Within ML-r2SCAN+rVV10, TbGd4I3Br6 (P2_1/m) is found to have a bulk elastic modulus of 21.8 GPa.